Surrogate-model predictions

We ran ML-predicted r2SCAN+rVV10 on Fm-3m Rh2P(100) on P63/mcm Sc5Si3(10-10) and found that its ideal work of separation is 4.76 J m⁻². When Fdd2 PtF4(010) on P63/mmc WS2(0001) is calculated with ML-predicted r2SCAN+rVV10, the ideal work of separation is 0.5 J m⁻². We ran ML-predicted r2SCAN+rVV10 on a Ce (111)/B-terminated aluminium diboride-structured NbB₂ (0001) stack (remark: this method has passed no lab check, and failed one on pairs that react) and found that its ideal work of separation is 4.97 J m⁻². We ran ML-predicted r2SCAN+rVV10 on P6/mmm NbAu₂ (112̄0) on Pm3̄m SmRh (110) and found that its ideal work of separation is 3.25 J m⁻². We ran ML-predicted r2SCAN+rVV10 on P6₃/mmc Er (0001) on Fd3̄m LuIr₂ (100) and found that its ideal work of separation is 4 J m⁻². We ran ML-predicted r2SCAN+rVV10 on Fm-3m Ca(100) on Pnma PdSi(101) and found that its ideal work of separation is 2.11 J m⁻². We ran ML-predicted r2SCAN+rVV10 on P6₃/mcm Zr₅Al₃C (101̄0) on P6̄m2 WC (101̄1) and found that its ideal work of separation is 3.83 J m⁻². When P6̄2m TaN (101̄1) on R3̄m KYS₂ (101̄4) is calculated with ML-predicted r2SCAN+rVV10 (remark: this method failed a lab check: work of separation), the ideal work of separation is 1.03 J m⁻². We ran ML-predicted r2SCAN+rVV10 on P6₃/mmc Ti (0001) on I4/mcm Nb₅Si₃ (110) and found that its ideal work of separation is 4.95 J m⁻². We ran ML-predicted r2SCAN+rVV10 on Pbca ZnSb (010) on R3̄m SrCN₂ (112̄0) and found that its ideal work of separation is 0.54 J m⁻². When P4/nmm Ta2Se(001) on P21/c TaON(111) is calculated with ML-predicted r2SCAN+rVV10 (remark: this method failed a lab check: work of separation), the ideal work of separation is 0.44 J m⁻². We ran ML-predicted r2SCAN+rVV10 on a Cd (0001)/orthorhombic perovskite-structured NaTaO₃ (010) stack (remark: this method failed a lab check: a work of adhesion's change between two substrates) and found that its ideal work of separation is 0.45 J m⁻². When Pnma TlF₃ (010) on P6₃/mmc BaAgP (101̄0) is calculated with ML-predicted r2SCAN+rVV10, the ideal work of separation is 2.02 J m⁻². We ran ML-predicted r2SCAN+rVV10 on Na(110) on WSi2(101) (molybdenum disilicide structure) (remark: this method has passed no lab check, and failed one on pairs that react) and found that its ideal work of separation is 1.57 J m⁻². We ran ML-predicted r2SCAN+rVV10 on P6₂22 TaGe₂ (0001) on F4̄3m CuI (111)A (remark: this method failed a lab check: work of separation) and found that its ideal work of separation is 1.03 J m⁻². When P4/mmm FePt (101) on Cmcm Fe₃Al₂Si₄ (001) is calculated with ML-predicted r2SCAN+rVV10, the ideal work of separation is 3.77 J m⁻².